{"compound": "cesium osmium oxide Cs3OsO5", "space_group": "Cmcm", "system": "Cl_O defect, in the growth that favours it most", "method": "ML-r²SCAN with HSE06 band edges", "remark": "further charges may be stable", "formation energy with Fermi level in mid gap [eV]": 1.72}